Surrogate-model predictions for real and hypothetical materials:

According to ML-r2SCAN+rVV10 and r2SCAN, NH4BAsO4I [Cc, no. 9] has an effective LO phonon energy ħω_LO of 60.2 meV.
At the ML-r2SCAN level, AuScOSe [P222_1, no. 17] shows an effective LO phonon energy ħω_LO of 36.2 meV.
At the ML-r2SCAN+rVV10 and r2SCAN level, Al6Ga3Bi2SbTe18 [C2/c] shows an effective LO phonon energy ħω_LO of 17.0 meV.
At the ML-r2SCAN level, TeMoO6 [Amm2, no. 38] shows an effective LO phonon energy ħω_LO of 75.0 meV.
At the ML-r2SCAN level, KZn(SO4)F [Pnma, no. 62] shows an effective LO phonon energy ħω_LO of 43.1 meV.
At the ML-r2SCAN+rVV10 and r2SCAN level, K2HgSiSe4 [I-42m] shows an effective LO phonon energy ħω_LO of 18.8 meV.
According to ML-r2SCAN+rVV10 and r2SCAN, HgCd2Te3 [P1, no. 1] has an effective LO phonon energy ħω_LO of 15.0 meV.
According to ML-r2SCAN+rVV10 and r2SCAN, ordered Cd0.25Zn0.75Te [I-42m, no. 121] has an effective LO phonon energy ħω_LO of 23.6 meV.
According to ML-r2SCAN, GaAlAsP [R3m, no. 160] has an effective LO phonon energy ħω_LO of 46.1 meV.
According to ML-r2SCAN+rVV10 and r2SCAN, Ba3Cd7HgSbCl19 [Pmma, no. 51] has an effective LO phonon energy ħω_LO of 21.8 meV.
At the ML-r2SCAN+rVV10 and r2SCAN level, Ba18Sr12As9P6N5 [P-1, no. 2] shows an effective LO phonon energy ħω_LO of 24.6 meV.
At the ML-r2SCAN level, CaNb2O3(AsO4)2 [R-3c, no. 167] shows an effective LO phonon energy ħω_LO of 72.5 meV.